These notes report only estimates from a machine-learned model of what the named methods would give, not calculations or measurements. Some random noise has been added.

According to ML-estimated HSE06, the incremental interstitial binding energy for silicon containing B at an interstitial site attached to a vacancy decorated with three Te on adjacent substitutional sites (remark: all defects neutral) equals 1.6 eV.
ML-estimated r2SCAN film-substrate work of separation (including relaxation, with the impurity remaining on the surface where it is more stable) for the CuAu(101)/rock salt-type NaF(001) interface with 8.8e14 atoms/cm² of F (remark: not checked against measurements): 0.2 J/m2.
Within the ML-estimated r2SCAN approximation, the work of separation (relaxed, with the impurity staying on whichever surface gives the lower energy) for the Cu(001)/rock salt-type ZrC(110) stack with H at 0.17 monolayer coverage between the layers (remark: not checked against measurements) takes the value about 2.6 J/m².
The ML-estimated HSE06 result for the pair binding energy of SrTiO3 containing an extra C atom between lattice sites and Bi occupying one O site as nearest neighbours (remark: all defects neutral) is 1.28 eV.
For the interstitial detachment energy (cost of moving the added interstitial far from the cluster, all species neutral) of the W_i defect bound to a single Sn2V defect in germanium, ML-estimated HSE06 yields about 3.0 eV.
Q: What is the ML-estimated r2SCAN bulk-to-interface segregation energy for Rh on Si(111) with an interstitial Mn atom at the interface (remark: an idealized interface)? A: -3.3 eV.
Applied to one B atom in place of a host Si atom at the plane of contact between HfRu and Si(001) (remark: an idealized interface), ML-estimated r2SCAN gives the interfacial segregation energy (energy at the preferred interface site, taking the semiconductor interior as zero) as -0.72 eV.
Method: ML-estimated HSE06; property: interstitial-to-cluster binding energy; structure: the complex formed when the Mn_i defect joins a vacant site bordered by one Mg in substitutional positions in silicon (remark: all defects neutral); value: 2.0 eV.
The short answer is that the ML-estimated HSE06 pairwise binding energy for Mn substituting for Sr and a single Cd atom replacing Sr on neighbouring sites in SrTiO3 (remark: all defects neutral) is 0.9 eV.
The ML-estimated HSE06 value of the defect-defect binding energy for a single Fe interstitial adjacent to a single Ta interstitial in SiGe, ordered as zinc blende (the real alloy is random) (remark: all defects neutral) is 1.3 eV.
Our ML-estimated HSE06 estimate of the binding energy (energy released when two neutral defects form a neutral pair) for the V_Al defect and substitutional Re on the La site side by side in LaAlO3 (R-3c) is 2.6 eV.
We consider an interstitial Ru atom at the plane of contact between PtGe and Si(111) (remark: an idealized interface), for which the ML-estimated r2SCAN bulk-to-interface segregation energy is -2.0 eV.
In the case of substitutional Se on the As site adjacent to one N atom in place of a host As atom in zinc-blende AlAs, the association energy (energy released on pairing, with all species neutral) from ML-estimated HSE06 is 0.8 eV.
ML-estimated HSE06 predicts the pair dissociation energy (energy needed to split the neutral pair into isolated neutral defects) for Y2O3 (Ia-3) containing an interstitial Zr atom and an extra Au atom between lattice sites as nearest neighbours to be about 3.3 eV.
If ML-estimated HSE06 is used for substitutional Cd on the Ge site in the first coordination shell of one Pd atom in place of a host Ge atom in Ge (Fd-3m), the resulting binding energy (drop in energy from two distant neutral defects to one neutral pair) is 0.6 eV.
